Output of a DFT surrogate for real and hypothetical materials:

an ML model of a dielectric-dependent hybrid + SOC gives Ba0.5Ca0.5Zr0.75Ge0.25O3/Sr0.5Pb0.5Hf0.25Ti0.75O3 on AgNbO3(001) (remark: this method failed a lab check) a hole barrier from the first layer into the second of -1.43 eV. an ML model of a dielectric-dependent hybrid + SOC gives the β-In0.25Ga1.75O3/β-AlGaO3 heterojunction, (001) orientation, at the in-plane lattice constant of β-Al0.25Ga1.75O3 (remark: this method failed a lab check) a hole barrier from the first layer into the second of 0.13 eV. an ML model of a dielectric-dependent hybrid + SOC gives the K0.5Ag0.5NbO3/SrTiO3 heterojunction, (001) orientation, at the in-plane lattice constant of PbTiO3 (remark: this method failed a lab check) a hole barrier from the first layer into the second of 0.17 eV. an ML model of a dielectric-dependent hybrid + SOC predicts that NaNbO3/KTaO3 on KTaO3(001) (remark: this method failed a lab check) has a hole barrier from the first layer into the second of 0.24 eV.